Machine-learning estimates, not calculations

[surrogate r²SCAN+rVV10] GaPO₄(0001) covered by ThN(111) (remark: this method failed a lab check: work of separation): work of separation = 3.42 J/m²
[surrogate r²SCAN+rVV10] P212121 BaSiO3(001) on Pna21 BeSiN2(100): work of separation = 2.51 J/m²
[surrogate r²SCAN+rVV10] tetragonal GeO₂(100) covered by SrAgP(101̄0): work of separation = 0.68 J/m²
[surrogate r²SCAN+rVV10] Pm-3m NdCd(111) on Fm-3m Au(111): work of separation = 2.71 J/m²
[surrogate r²SCAN+rVV10] Nb₃Te(110) covered by YAg(110): work of separation = 2.97 J/m²
[surrogate r²SCAN+rVV10] SrMg₂N₂(0001) covered by SrGa₄(112) (remark: this method failed a lab check: work of separation): work of separation = 1.02 J/m²
[surrogate r²SCAN+rVV10] CaAgAs(101̄0) covered by ZrRu(110) (remark: this method failed a lab check: work of separation): work of separation = 2.66 J/m²
[surrogate r²SCAN+rVV10] Cd(0001)/PtSi(111) (remark: this method has passed no lab check, and failed one on pairs that react): work of separation = 1.66 J/m²
[surrogate r²SCAN+rVV10] Mg₂NF(001) covered by HfTe₃(001) (remark: this method failed a lab check: work of separation): work of separation = 0.52 J/m²
[surrogate r²SCAN+rVV10] LiI(111) covered by Mo₂B(101) (remark: this method failed a lab check: work of separation): work of separation = 1.02 J/m²
[surrogate r²SCAN+rVV10] Pm-3m HoMg(100) on P43212 ZnP2(001) (remark: this method failed a lab check: work of separation): work of separation = 2.19 J/m²
[surrogate r²SCAN+rVV10] Fm-3m Co2MnSn(111) on Im-3m Ra(100): work of separation = 1.87 J/m²
[surrogate r²SCAN+rVV10] TiAl(110) covered by Os(101̄0): work of separation = 5.33 J/m²
[surrogate r²SCAN+rVV10] TiRu(100) covered by Cu(100): work of separation = 3.46 J/m²
[surrogate r²SCAN+rVV10] AuSn(101̄1) covered by cubic TaN(100): work of separation = 1.83 J/m²
[surrogate r²SCAN+rVV10] Au(001)/MgB₂(101̄1) (remark: this method has passed no lab check, and failed one on pairs that react): work of separation = 2.53 J/m²
[surrogate r²SCAN+rVV10] I-4 ZnIn2Te4(100) on P-43m Cu3TaTe4(100): work of separation = 0.62 J/m²
[surrogate r²SCAN+rVV10] ilmenite-type CaSnO₃(0001) covered by YScO₃(110): work of separation = 1.68 J/m²
[surrogate r²SCAN+rVV10] Pb(111)/α-cristobalite-type SiO₂(111) (remark: this method failed a lab check: a work of adhesion's change between two substrates): work of separation = 0.4 J/m²
[surrogate r²SCAN+rVV10] Fm-3m RbI(110) on Pbca HfO2(011): work of separation = 0.69 J/m²
[surrogate r²SCAN+rVV10] ZrPtGe(001) covered by Co₂FeAl(111): work of separation = 4.53 J/m²
[surrogate r²SCAN+rVV10] Pt(001)/Sc-terminated ScB₂(0001) (remark: this method has passed no lab check, and failed one on pairs that react): work of separation = 6.11 J/m²
[surrogate r²SCAN+rVV10] MnIr(112) covered by Cu(110): work of separation = 3.56 J/m²
[surrogate r²SCAN+rVV10] YPd₃(100) covered by ScPd₃(110): work of separation = 3.57 J/m²
[surrogate r²SCAN+rVV10] tetragonal BaTiO₃(100) covered by Bi₂Al₄O₉(001): work of separation = 0.98 J/m²
[surrogate r²SCAN+rVV10] Im-3m Li(100) on Pm-3m YPt3(110): work of separation = 3.51 J/m²
[surrogate r²SCAN+rVV10] trigonal Si₃N₄(101̄0) covered by hexagonal Co(101̄1) (remark: this method failed a lab check: work of separation): work of separation = 2.7 J/m²
[surrogate r²SCAN+rVV10] SrHg(110) covered by LaCuO₃(101̄4): work of separation = 2.92 J/m²
[surrogate r²SCAN+rVV10] SnSe(010) [Cmcm] covered by InGaO₃(112̄0): work of separation = 0.98 J/m²
[surrogate r²SCAN+rVV10] Pd₂Si(112̄1) covered by Ho(101̄0): work of separation = 3.29 J/m²
[surrogate r²SCAN+rVV10] tetragonal YSi₂(001) covered by ScRh₃(110): work of separation = 5.2 J/m²
[surrogate r²SCAN+rVV10] NaI(100) covered by Ta₃AlC₂(0001) (remark: this method failed a lab check: work of separation): work of separation = 0.54 J/m²